Learned estimates of DFT results for real and hypothetical materials (not calculations):

We ran ML-HSE06 on an iron-for-vanadium substitution in AlVO₄ [P1̄] (remark: further charges may be stable) and found that its (0/+1) thermodynamic transition level above the valence band edge is 0.96 eV. We ran ML-r2SCAN+rVV10 on Ca₂Al₅Te₆Pd₃ [C2] and found that its shear modulus of elasticity is 19.0 GPa. We ran ML-r2SCAN on Pb₄SeS₃ [R3̄m] and found that its shear modulus of elasticity is 29.8 GPa. We ran ML-r2SCAN on La6Mn3Ge2Te2As6O34 [Pcca] and found that its compression modulus is 100 GPa. When a phosphorus-for-silicon substitution in SiS₂ [I4̄2d] (at the chemical potential limit most favorable to the defect) is calculated with ML-r2SCAN with HSE06 band edges (remark: further charges may be stable), the E_form (EF at midgap) is 0.72 eV. When monolayer InSe on NbN(100) is calculated with ML-r2SCAN+rVV10 with HSE06 band edges (remark: this method failed a lab check), the electron injection barrier is 0.27 eV. We ran ML-r2SCAN with hybrid band edges on the gallium nitride–a-La₀.₈Ta₀.₂O₁.₄₆N₀.₁₆ interface (remark: a learned potential made the glass; this method failed a lab check) and found that its conduction-band offset ΔEc (barrier for electrons) is 1.64 eV. When Sr and Se on each other's sites in Sr₄Se₂O₉ [P2₁/c] (charge: 0) is calculated with ML-r2SCAN, the site-exchange energy for two neighboring atoms is 3.98 eV. We ran ML-r2SCAN+rVV10 on cubic cesium lead chloride (110)/cubic indium arsenide (111)A (remark: this method failed a lab check) and found that its ideal work of separation (W_sep) is 0.57 J m-2. When HfPd₂Au₈ [C2/m] is calculated with ML-r2SCAN, the plasma frequency is 4.17 eV. When the (221) surface of PdCuGa₂ [P4/mmm] is calculated with ML-RPBE, the E_ads of CO (RPBE) is -0.34 eV. When the (100) surface of MgPdCu [Amm2] is calculated with ML-r2SCAN, the surface energy is 1.35 J m-2. We ran ML-r2SCAN with HSE06 band edges on the interface between Cu₃Se₂ and 4H-SiC(0001̄) (remark: this method failed a lab check) and found that its electron injection barrier is 1.78 eV. When Sr migration by the vacancy mechanism in Sr2MgIr4Ge4 [Cmcm] (path: the easiest) is calculated with ML-r2SCAN on a learned potential's paths, the diffusion barrier is 1.35 eV. When a neutral vacancy on the nitrogen sublattice in Ti₃VN₄ [Pm3̄m] (under nitrogen-rich conditions) is calculated with ML-r2SCAN, the energy of formation is 2.86 eV. We ran ML-r2SCAN+rVV10 on Rb₃BrF₂ [Immm] and found that its formation energy per atom is -2.60 eV atom⁻¹.